Estimates from a network trained on simulations for known or invented materials (not simulated directly):

When non-crystalline SiScOxNy (Si:Sc = 87:13, O:N = 70:30) is calculated with an ML model of a learned potential, the volumetric mass density is 2.66 g/cm³.
We ran an ML model of a learned potential on non-crystalline Si0.72La0.14Ta0.09Sc0.05O1.95 and found that its volumetric mass density is 3.30 g/cm³.
When amorphous Sr40Al39Si21 oxide is calculated with an ML model of a learned potential, the volumetric mass density is 3.46 g/cm³.
We ran an ML model of a learned potential on non-crystalline TeMgTiOxNy (Te:Mg:Ti = 47:29:24, O:N = 83:17) and found that its volumetric mass density is 4.42 g/cm³.
When amorphous Ge89Ta11 oxynitride with 37% N is calculated with an ML model of a learned potential, the volumetric mass density is 4.45 g/cm³.
We ran an ML model of a learned potential on non-crystalline Ge0.28Se0.3S0.42 and found that its volumetric mass density is 2.98 g/cm³.
We ran an ML model of a learned potential on non-crystalline SiAlOxNy (Si:Al = 67:33, O:N = 76:24) and found that its volumetric mass density is 2.62 g/cm³.
When non-crystalline Ga0.07Ge0.2Si0.17Se0.08S0.48 is calculated with an ML model of a learned potential, the volumetric mass density is 2.80 g/cm³.
We ran an ML model of a learned potential on non-crystalline La0.49Al0.37Si0.14O1.57 and found that its volumetric mass density is 4.72 g/cm³.
When non-crystalline Ta0.17As0.19Se0.42S0.22 is calculated with an ML model of a learned potential, the volumetric mass density is 4.48 g/cm³.
When non-crystalline SiAlOxNy (Si:Al = 72:28, O:N = 86:14) is calculated with an ML model of a learned potential, the volumetric mass density is 2.48 g/cm³.
We ran an ML model of a learned potential on non-crystalline SiLaScOxNy (Si:La:Sc = 60:23:17, O:N = 73:27) and found that its volumetric mass density is 3.85 g/cm³.